| Compound | Space group | Case | Method | Remark | Result |
|---|---|---|---|---|---|
| NaB3Se5 | Pna21 | - | ML-r²SCAN | - | optical dielectric constant calculated with r2SCAN 5.2 |
| V3Ti gate on amorphous HfO2 | - | - | ML-r²SCAN | a learned potential made the glass | work of separation with slabs frozen at the interface geometry 3.8 J/m2 |
| Os3Pd | P63/mmc | (10-10)-oriented surface | ML-r²SCAN | - | γ_surf 2.6 J/m2 |
| film of Re(0001) on CaO(001) | - | - | ML-r²SCAN+rVV10 | this method failed a lab check | ideal work of separation 1.0 J/m2 |
| Na0.5K0.5TaO3/Pb0.5Ca0.5SnO3 heterojunction, pseudomorphic on AgTaO3(001) | - | - | an ML model of a dielectric-dependent hybrid+SOC | this method failed a lab check | valence-band offset (K0.5Na0.5TaO3 minus Ca0.5Pb0.5SnO3) -1.0 eV |
| NaSi2O3N2H3 | P21/m | - | ML-r²SCAN | - | incompressibility 45 GPa |
| SrCaPt2 | P-6m2 | - | ML-r²SCAN | - | shear modulus 26 GPa |
| HfIr3/Si(111), with interfacial Y | - | - | ML-r²SCAN with HSE06 band edges | this method failed a lab check | barrier height ΦBn 0.5 eV |